ML-r²SCAN predicts that LiScSiO<sub>4</sub> (Pnma) has an effective hole mass of 2.98 mₑ.
ML-r²SCAN+rVV10 gives nickelous sulfate (NiSO<sub>4</sub>) (Cc) an effective hole mass of 6.8 mₑ.
ML-r²SCAN predicts that CuHf2MgO6 (Cm, No. 8) has an effective hole mass of 7.0 mₑ.
ML-r²SCAN+rVV10 predicts that C<sub>4</sub>H<sub>8</sub>F<sub>4</sub>MoN<sub>2</sub>O<sub>4</sub>Be (P3<sub>1</sub>21) has an effective hole mass of 8.3 mₑ.
ML-r²SCAN+rVV10 predicts that Rb<sub>3</sub>Y<sub>2</sub>Hf<sub>2</sub>P<sub>5</sub>S<sub>21</sub> (Cc) has an effective hole mass of 6.0 mₑ.
ML-r²SCAN predicts that BeEr2CuO5 (Pnma) has an effective hole mass of 12.6 mₑ.
ML-r²SCAN predicts that Cs<sub>3</sub>BiO<sub>4</sub> (P-1) has an effective hole mass of 11.7 mₑ.
ML-r²SCAN+U gives Rb2WSCl5 (I4mm) an effective hole mass of 5.4 mₑ.
ML-r²SCAN+rVV10 gives NiGeBr<sub>4</sub> (C2/m) an effective hole mass of 1.23 mₑ.
ML-r²SCAN+rVV10 predicts that Ti2Se3S3 (Pm) has an effective hole mass of 0.52 mₑ.
ML-r²SCAN+rVV10 gives CsKMg2P2 (P4mm) an effective hole mass of 0.91 mₑ.
ML-HSE06 with spin-orbit coupling where it matters, averaged at 300 K, over all directions predicts that Ag<sub>2</sub>GeSeS<sub>2</sub> (Cc) has a HSE06 mean hole effective mass m<sub>h</sub>* of 1.03 mₑ.